Estimates for ideal, clean interfaces

Rh(110)/ZnSiO$_{3}$(100) stack by ML-predicted r²SCAN+rVV10 (remark: this method failed a lab check: work of separation) => work of separation per unit area 1.8 J m-2
AuBr(001)/RbCl(100) stack by ML-predicted r²SCAN+rVV10 => work of separation per unit area 0.2 J m-2
YSe(100)/TaO$_{2}$(110) stack by ML-predicted r²SCAN+rVV10 => work of separation per unit area 1.5 J m-2
P-6m2 WC(10-10) on Pa-3 RuSe2(100) by ML-predicted r²SCAN+rVV10 (remark: this method failed a lab check: work of separation) => work of separation per unit area 1.7 J m-2
Fm-3m Cu(111) on P-421c Pd4S(100) by ML-predicted r²SCAN+rVV10 => work of separation per unit area 3.3 J m-2
cubic HfO$_{2}$(111)/K$_{3}$Bi(10-10) stack by ML-predicted r²SCAN+rVV10 => work of separation per unit area 0.5 J m-2
Cu$_{15}$Si$_{4}$(110)/ScNi$_{2}$(110) stack by ML-predicted r²SCAN+rVV10 => work of separation per unit area 4 J m-2
P63/mmc Ti2AlC(0001) on R-3 MgPSe3(0001) by ML-predicted r²SCAN+rVV10 (remark: this method failed a lab check: work of separation) => work of separation per unit area 3.3 J m-2
NbC(100)/RuO$_{2}$(101) stack by ML-predicted r²SCAN+rVV10 => work of separation per unit area 1.7 J m-2
TaB(001)/KSmS$_{2}$(10-14) stack by ML-predicted r²SCAN+rVV10 (remark: this method failed a lab check: work of separation) => work of separation per unit area 1.5 J m-2
GeO$_{2}$(100) (rutile type) with a Pd(111) overlayer by ML-predicted r²SCAN+rVV10 (remark: this method failed a lab check: a work of adhesion's change between two substrates) => interface separation energy 0.7 J m-2
PrHg(111)/WC(10-10) stack by ML-predicted r²SCAN+rVV10 => work of separation per unit area 2.9 J m-2
Fe$_{3}$Al$_{2}$Si$_{4}$(010)/Zr$_{2}$Se(110) stack by ML-predicted r²SCAN+rVV10 => work of separation per unit area 3.4 J m-2
BaNb$_{4}$O$_{6}$(001)/TaC(100) stack by ML-predicted r²SCAN+rVV10 => work of separation per unit area 1.2 J m-2
Pm-3m ScPd3(110) on I4/mcm Co2B(211) by ML-predicted r²SCAN+rVV10 => work of separation per unit area 3.4 J m-2
P-6m2 WC(11-20) on Cm AlGa3N4(010) [wurtzite (11-20)] by ML-predicted r²SCAN+rVV10 (remark: this method failed a lab check: work of separation) => work of separation per unit area 2.9 J m-2
Cmcm LaRh(010) on Pm-3m CsPbF3(110) by ML-predicted r²SCAN+rVV10 (remark: this method failed a lab check: work of separation) => work of separation per unit area 1.1 J m-2
Pt$_{2}$Te$_{3}$(0001)/ZnAl$_{2}$S$_{4}$(110) stack by ML-predicted r²SCAN+rVV10 (remark: this method failed a lab check: work of separation) => work of separation per unit area 0.2 J m-2
MnP-type PtSi(210) with a Rh(111) overlayer by ML-predicted r²SCAN+rVV10 (remark: this method has passed no lab check, and failed one on pairs that react) => interface separation energy 3.5 J m-2
PbO(100)/LiO(0001) stack by ML-predicted r²SCAN+rVV10 => work of separation per unit area 0.5 J m-2
LaGa$_{2}$(0001)/YB$_{2}$(11-20) stack by ML-predicted r²SCAN+rVV10 => work of separation per unit area 2.6 J m-2
P63/mmc NiAs(10-10) on Pm-3m Sr3SnO(100) by ML-predicted r²SCAN+rVV10 => work of separation per unit area 1.8 J m-2
YSi(111)/Mo$_{2}$GaC(10-12) stack by ML-predicted r²SCAN+rVV10 => work of separation per unit area 2.7 J m-2
litharge-type SnO(001) with a Ca(001) overlayer by ML-predicted r²SCAN+rVV10 (remark: this method failed a lab check: a work of adhesion's change between two substrates) => interface separation energy 0.6 J m-2
W$_{2}$C(101)/Ti$_{2}$GaC(0001) stack by ML-predicted r²SCAN+rVV10 => work of separation per unit area 4.8 J m-2
Sr$_{2}$Nb$_{5}$O$_{9}$(001)/Pt$_{2}$Si(112) stack by ML-predicted r²SCAN+rVV10 => work of separation per unit area 1.8 J m-2
SrHBr(001)/In$_{4}$Se$_{3}$(010) stack by ML-predicted r²SCAN+rVV10 => work of separation per unit area 0.2 J m-2
Zn$_{2}$SnO$_{4}$(100) [spinel (110)]/SiB$_{3}$(010) stack by ML-predicted r²SCAN+rVV10 => work of separation per unit area 3.2 J m-2
P-3m1 CaMg2Bi2(10-11) on Fm-3m LiF(100) by ML-predicted r²SCAN+rVV10 => work of separation per unit area 0.4 J m-2
Fe(100)/TaN(11-20) [P-6m2] stack by ML-predicted r²SCAN+rVV10 => work of separation per unit area 4.2 J m-2
hexagonal NbN(10-10)/ZnGa$_{2}$O$_{4}$(100) stack by ML-predicted r²SCAN+rVV10 (remark: this method failed a lab check: work of separation) => work of separation per unit area 1.5 J m-2
Mo₅Si₃(100) deposited on K₂PtCl₄(001) by ML-predicted r²SCAN+rVV10 (remark: this method failed a lab check: work of separation) => work of separation per unit area 1.6 J m-2